Within ML-r²SCAN+rVV10, cubic LaRh₂(110) deposited on cubic GaP(110) (remark: this method failed a lab check) is found to have a work of separation of 2.53 J/m^2.
Within ML-r²SCAN+rVV10, olivine-type Ca₂GeO₄(101) deposited on C15 HfMo₂(111) (remark: this method failed a lab check) is found to have a work of separation of 2.70 J/m^2.
Within ML-r²SCAN+rVV10, P63/mmc Zr(0001) on R-3m Sb2Te3(0001), fit 2 (remark: this method failed a lab check) is found to have a work of separation of 2.12 J/m^2.
CdSb-type ZnAs(010) deposited on tetragonal MgF₂(100) was studied in ML-r²SCAN+rVV10 (remark: this method failed a lab check), where its work of separation equals 0.36 J/m^2.
Within ML-r²SCAN+rVV10, rhombohedral KNdS₂(10-14) deposited on trigonal SiO₂(01-11), fit 4 (remark: this method failed a lab check) is found to have a work of separation of 1.06 J/m^2.
Within ML-r²SCAN+rVV10, fluorite CaF₂(110) deposited on orthorhombic BaAg₂(011) (remark: this method failed a lab check) is found to have a work of separation of 0.75 J/m^2.
monoclinic Ta₂O₅(100) deposited on rhombohedral Bi₂Se₃(0001) was studied in ML-r²SCAN+rVV10 (remark: this method failed a lab check), where its work of separation equals 0.30 J/m^2.
tetragonal SrMoO₄(001) deposited on cubic ZnGa₂O₄(100) was studied in ML-r²SCAN+rVV10 (remark: this method failed a lab check), where its work of separation equals 1.71 J/m^2.
Within ML-r²SCAN+rVV10, perovskite YScO₃(100) deposited on L21 Co₂FeAl(111) (remark: this method failed a lab check) is found to have a work of separation of 2.08 J/m^2.
hexagonal Be(10-10) deposited on spinel ZnAl₂S₄(100) was studied in ML-r²SCAN+rVV10 (remark: this method failed a lab check), where its work of separation equals 1.13 J/m^2.
Within ML-r²SCAN+rVV10, cubic ThN(100) deposited on trigonal Li₂CeN₂(0001) (remark: this method failed a lab check) is found to have a work of separation of 1.25 J/m^2.
ε-GaSe(0001) deposited on tetragonal ZrO₂(101) was studied in ML-r²SCAN+rVV10 (remark: this method failed a lab check), where its work of separation equals 0.35 J/m^2.
benitoite-type BaTiSi₃O₉(0001) deposited on rhombohedral La₂GeI₂(0001) was studied in ML-r²SCAN+rVV10 (remark: this method failed a lab check), where its work of separation equals 0.19 J/m^2.
Within ML-r²SCAN+rVV10, rhombohedral LaAlO₃(10-14) deposited on orthorhombic Sn₂S₃(001) (remark: this method failed a lab check) is found to have a work of separation of 0.54 J/m^2.
Within ML-r²SCAN+rVV10, tetragonal TiAl₃(101) deposited on trigonal CaZn₂As₂(10-11) (remark: this method failed a lab check) is found to have a work of separation of 1.49 J/m^2.
Within ML-r²SCAN+rVV10, fluorite-type NiSi₂(110) deposited on cubic TaN(100) (remark: this method failed a lab check) is found to have a work of separation of 2.21 J/m^2.
Within ML-r²SCAN+rVV10, WC-type MoP(0001) deposited on orthorhombic Au₂O₃(110), fit 2 (remark: this method failed a lab check) is found to have a work of separation of 5.49 J/m^2.
cubic Ge(110) deposited on cubic InP(110), fit 2 was studied in ML-r²SCAN+rVV10 (remark: this method failed a lab check), where its work of separation equals 1.98 J/m^2.
cubic TaN(100) deposited on rhombohedral Cs₂O(0001) was studied in ML-r²SCAN+rVV10 (remark: this method failed a lab check), where its work of separation equals 0.36 J/m^2.
hexagonal Al₅C₃N(0001) deposited on cubic AlP(110) was studied in ML-r²SCAN+rVV10 (remark: this method failed a lab check), where its work of separation equals 0.58 J/m^2.
Within ML-r²SCAN+rVV10, tetragonal PdS(101) deposited on rhombohedral ZnSnF₆(01-12) (remark: this method failed a lab check) is found to have a work of separation of 0.34 J/m^2.
Fm-3m NdSb(100) on Fd-3m Si(110) was studied in ML-r²SCAN+rVV10 (remark: this method failed a lab check), where its work of separation equals 1.25 J/m^2.
rhombohedral CaCN₂(01-12) deposited on orthorhombic SrBi₂Ta₂O₉(100) was studied in ML-r²SCAN+rVV10 (remark: this method failed a lab check), where its work of separation equals 0.96 J/m^2.
Within ML-r²SCAN+rVV10, monoclinic NbTe₂(20-1) deposited on δ-NbN(100) (remark: this method failed a lab check) is found to have a work of separation of 1.13 J/m^2.